Estimated by a model fitted to DFT

a ScRh₃(100)/ZrNi₃(10-11) junction was studied in ML-predicted r2SCAN+rVV10, where its work of separation equals 4.8 J/m².
Within ML-predicted r2SCAN+rVV10, a ScAl₃(111)/TaO₂(100) junction is found to have a work of separation of 1.78 J/m².
a NbO(110)/BaSnO₃(100) junction was studied in ML-predicted r2SCAN+rVV10 (remark: this method failed a lab check: work of separation), where its work of separation equals 2.22 J/m².
Within ML-predicted r2SCAN+rVV10, a film of Ce(111) on B-terminated ScB₂(0001) (remark: this method has passed no lab check, and failed one on pairs that react) is found to have a work of separation of 5.7 J/m².
Within ML-predicted r2SCAN+rVV10, a NaCl(110)/AgInO₂(01-12) junction is found to have a work of separation of 0.59 J/m².
Within ML-predicted r2SCAN+rVV10, P63/mmc TiSe(10-10) on P4/nmm LiOH(001) (remark: this method failed a lab check: work of separation) is found to have a work of separation of 0.2 J/m².
a NdTe(100)/Ni₃Se₂(01-12) junction was studied in ML-predicted r2SCAN+rVV10, where its work of separation equals 1.26 J/m².
Within ML-predicted r2SCAN+rVV10, P-6m2 MoP(10-10) on C2/m HgCdO2(11-1) (remark: this method failed a lab check: work of separation) is found to have a work of separation of 1.46 J/m².